Approximate values: calculated results with some random noise added.

Approximate r²SCAN | W_i migration in β-gallium oxide (net charge +6) (remark: r2SCAN's barrier changed by +0.30 eV from the smaller supercell to the larger, so it may not be converged in the cell's size; The r2SCAN search in 90 sites also met a path whose top is at only about 1.7 eV) | upper bound to the energy barrier for migration in three dimensions | 4.28 eV
For Hf on La's site next to interstitial H in hexagonal La2O3 (P-3m1), approximate HSE06 gives the metastable (+/0) thermodynamic transition level below the conduction band edge as about 3.89 eV.
The approximate r²SCAN value of the E_seg,min for gold containing dissolved bismuth at 750 kelvin is about -0.78 eV.
Within the approximate r²SCAN approximation, the segregation energy per point defect for the O-doped Σ13(510) Mo grain boundary (interstitial positions 1 and 2 both occupied) takes the value about -2.3 eV.
